Estimates from a network trained on simulations for real and hypothetical materials (not simulated directly).

[ML-r²SCAN with HSE06 band edges] indium phosphide (P63mc, hexagonal), P on the In site (P_In), at the chemical potential limit most favorable to the defect (remark: further charges may be stable): formation energy with Fermi level in mid gap = 1.68 eV
[ML-r2SCAN] Ca3Au deposited on AlN(000-1): interface energy = 1.35 J/m²
[an ML model of the study of adsorption in HSE06 (starting from r²SCAN's structures)] FeCo2B4 (Immm), (011) surface: adsorption energy of O by HSE06 = -0.39 eV
[ML-r²SCAN+rVV10] KF(H2O)2 bilayer (remark: this method failed a lab check): work of separation = 0.563 J/m²